# Properties predicted by machine learning for real and hypothetical materials (not first-principles results)

1. tetragonal TaTi2Fe in No. 123: ML-r²SCAN hyperbolic bandwidth 0.000 eV
2. NaCuPO4 in P21: ML-r²SCAN C33 112 GPa
3. orthorhombic Sr6AlNi3P3Au11 in No. 21: ML-r²SCAN Poisson ratio 0.343
4. YTl in Pm-3m: ML-r²SCAN Young's modulus 54 GPa
5. orthorhombic Pt3Ti2Mg in No. 65: ML-r²SCAN interband contribution to ε2 at 3 eV 13.6
6. cubic MoPd3 in No. 221: ML-r²SCAN vibrational free energy F_vib at T = 600 K -171 meV/atom
7. monoclinic Zn7Au4Ca3 in No. 12: ML-r²SCAN reflectivity for light of wavelength 450 nm 68.9 %
8. orthorhombic RhMn3Zr4 in No. 47: ML-r²SCAN magnon bandwidth W 408 meV